Formula  Space group  Case  Theory  Remark  Result
In<sub>0.4375</sub>Ga<sub>0.5625</sub>As/Al<sub>0.8125</sub>Ga<sub>0.1875</sub>As<sub>0.125</sub>P<sub>0.875</sub> heterostructure, pseudomorphic on GaP(110)  -  -  ML-HSE06+SOC  this method failed a lab check  electron barrier from the first layer into the second 0.25 eV
amorphous 76SiO<sub>2</sub>·24MgO  -  -  ML-r²SCAN  a learned potential made the glass  estimated gap with tail states 4.47 eV
P6<sub>3</sub>/mmc AuSn (0001) covered by Fm-3m CdF<sub>2</sub> (111)  -  -  ML-r²SCAN+rVV10  this method failed a lab check  work of separation 0.65 J/m²
Bi<sub>8</sub>TcSi<sub>2</sub>O<sub>14</sub>  #5  -  ML-r²SCAN and HSE06  -  electronic permittivity 6.00
largely disordered CuLu/a-Al<sub>2</sub>O<sub>3</sub> gate stack  -  -  ML-r²SCAN  a learned potential made the glass; this method failed a lab check  effective work function 3.35 eV
LiYO<sub>2</sub> (1 0 0) surface  #14  from the bulk band edges  ML-HSE06  -  ionization energy 6.29 eV
ScAg4 on ZnO(000-1)  -  -  ML-r²SCAN  -  interface energy -1.73 J/m²
YVO<sub>4</sub> (100) (zircon structure)–Pt<sub>3</sub>Sn (111) interface  -  -  ML-r²SCAN+rVV10 with HSE06 band edges  -  electron barrier 0.66 eV
Pd<sub>8</sub>In<sub>2</sub>Te  #123  -  ML-r²SCAN  without LO-TO splitting  top optical phonon 208 cm-1
ZnAg2PbF8  P21/m  -  ML-r²SCAN  -  hole mass 9.3 m_e
SrVO3 on CdS(0001)  -  -  ML-r²SCAN  -  interface energy -0.04 J/m²
Sr<sub>3</sub>PbSeS<sub>3</sub>  #221  -  ML-r²SCAN+rVV10  -  shear modulus 32.8 GPa
Zr<sub>3</sub>Sb/a-ZrO<sub>2</sub> gate stack  -  -  ML-r²SCAN  a learned potential made the glass  unrelaxed work of separation 2.93 J/m²
amorphous 67.5WO<sub>3</sub>·32.5La<sub>2</sub>O<sub>3</sub>  -  -  ML-r²SCAN  a learned potential made the glass  static dielectric constant 15.5
amorphous Sn48As27Zn25 oxide  -  -  ML-r²SCAN+rVV10  a learned potential made the glass  formation energy -1.69 eV/atom
bcc V  -  isolated Ti solute atom  ML-r²SCAN  -  heat of solution from its element 0.38 eV
RbGdS<sub>2</sub> (10-12) surface  #194  -  ML-r²SCAN+rVV10  -  surface energy 0.68 J/m2
film of Ca<sub>3</sub>Au on Ge (110)  -  -  ML-r²SCAN  -  interface energy -0.67 J/m²
SiMo<sub>2</sub>Se<sub>4</sub>S<sub>2</sub>  #9  -  ML-r²SCAN+rVV10  -  hole mass 1.12 m_e
C<sub>7</sub>H<sub>11</sub>N<sub>3</sub>O<sub>4</sub>  #4  -  ML-r²SCAN+rVV10  -  energy of formation -0.41 eV/atom
In<sub>0.125</sub>Ga<sub>0.875</sub>As/Al<sub>0.6875</sub>Ga<sub>0.3125</sub>As<sub>0.5625</sub>P<sub>0.4375</sub> heterostructure, pseudomorphic on Al<sub>0.9375</sub>Ga<sub>0.0625</sub>As(001)  -  -  ML-HSE06+SOC  this method failed a lab check  electron barrier from the first layer into the second 0.22 eV
LaGa<sub>2</sub>Al (0 1 1) surface  #63  -  ML-r²SCAN  -  surface energy 0.98 J/m2
LiGa<sub>3</sub>P<sub>2</sub>Se<sub>2</sub>  #115  neutral Li monovacancy, Li-rich conditions  ML-r²SCAN  -  defect formation energy 2.60 eV
ZrRhPdGa  #119  -  ML-r²SCAN  -  estimated band gap 0.00 eV
Ba4HfO6  R-3c  Ba migration by the vacancy mechanism, charge: 2, path: the easiest  ML-HSE06 on a learned potential's paths  -  migration barrier 1.49 eV
AuV<sub>3</sub>O<sub>9</sub>  #20  -  ML-r²SCAN  without LO-TO splitting  top optical phonon 1035 cm-1
Na<sub>3</sub>CdH<sub>5</sub> (1 0 0) surface  #140  -  ML-r²SCAN  -  ionization energy 4.41 eV
NaZnAlF<sub>6</sub>  #195  F/Al site exchange, charge: 0  ML-r²SCAN  -  energy to exchange two nearby atoms 8.77 eV
Si0.75Ge0.25/Si0.25Ge0.75 on Si0.5Ge0.5(001)  -  -  ML-HSE06+SOC  this method failed a lab check  hole barrier from the first layer into the second -0.41 eV
Ti  #194  Ti vacancy hopping, path: the easiest  ML-r²SCAN on a learned potential's paths  -  migration barrier 0.54 eV
a-Si<sub>0.36</sub>B<sub>0.26</sub>Al<sub>0.24</sub>Ca<sub>0.14</sub>O<sub>0.495</sub>N<sub>0.743</sub>  -  -  ML-r²SCAN+rVV10  a learned potential made the glass  Young's modulus 138 GPa
Sr<sub>10</sub>ZnSn (0 0 1) surface  #6  -  ML-r²SCAN  -  work function 2.57 eV